The numbers that follow are not calculations or measurements: all are machine-learned estimates of what the specified method would give. Some random noise has been added.

If you need the pair binding energy (neutral charge states, negative if unbound) for a complex of one Pt atom in an interstitial position and the Te-on-S substitution at nearest-neighbour separation in ZnS (F-43m), surrogate HSE06 gives 0.5 eV.
Evaluating the pair binding energy (energy of the isolated neutral defects minus that of the neutral pair) for Bi at a site normally held by Hf as a nearest neighbour of the Cu_i defect in HfZrO4 with surrogate HSE06 gives 1.3 eV.
For the binding energy for a single S atom replacing O next to vanadium on the Si sublattice in Si2N2O (remark: all defects neutral), the surrogate HSE06 value is 0.4 eV.
Surrogate HSE06 | SiGe (F-43m) with a single Ca atom replacing Si sitting right next to one Au atom in place of a host Ge atom (remark: all defects neutral) | defect-pair binding energy | 1.9 eV
At the surrogate r2SCAN level, the bulk-to-interface transfer energy (dopant energy at the best interface site minus that in the semiconductor) for the Re (hcp)/SiGe(110) heterointerface hosting an interstitial Ru atom (remark: an idealized interface) is -2.52 eV.
Using surrogate HSE06, we find that the pair binding energy (energy of the isolated neutral defects minus that of the neutral pair) for germanium with Zn occupying one Ge site sitting right next to Nb on a host lattice site is about 0.83 eV.
